Learned estimates of DFT results.

Compound, Theory, Remark, Formation energy E_f [eV atom⁻¹]
amorphous Si0.8Ca0.2OxNy (N/(N+O) = 0.5), ML-r2SCAN+rVV10, a learned potential made the glass, -2.06
amorphous Ge14Se29Te57, ML-r2SCAN+rVV10, a learned potential made the glass, 0.01
amorphous In59Zn27W14 oxide, ML-r2SCAN+rVV10, a learned potential made the glass, -1.83
amorphous Fe58Ni30B12, ML-r2SCAN, a learned potential made the glass, 0.03
amorphous Si0.53C0.27H0.2 (mass density 2.087 g cm⁻³), ML-r2SCAN+rVV10, a learned potential made the glass, 0.21
amorphous Al20Co49P31, ML-r2SCAN, a learned potential made the glass, -0.35
amorphous Pb0.71Ca0.29OxNy (N/(N+O) = 0.06), ML-r2SCAN+rVV10, a learned potential made the glass, -1.67
amorphous C11N3O6Si80 (mass density 2.199 g cm⁻³), ML-r2SCAN+rVV10, a learned potential made the glass, 0.02
amorphous Sb2Te51S47, ML-r2SCAN+rVV10, a learned potential made the glass, 0.12
amorphous Ge41Se19Ta12Te28, ML-r2SCAN+rVV10, a learned potential made the glass, -0.12
amorphous Ti53B37Sr10 oxynitride with 48% N, ML-r2SCAN+rVV10, a learned potential made the glass, -2.16
amorphous Zr0.6Lu0.4OxNy (N/(N+O) = 0.5), ML-r2SCAN+rVV10, a learned potential made the glass, -2.67
amorphous Bi64Ge20S16, ML-r2SCAN+rVV10, a learned potential made the glass, -0.01
amorphous P0.59Hf0.35Sr0.06O2.235, ML-r2SCAN+rVV10, a learned potential made the glass, -2.94
amorphous Co75Fe18Hf7, ML-r2SCAN, a learned potential made the glass, 0.02
amorphous B36Mo55Ta9, ML-r2SCAN, a learned potential made the glass, -0.09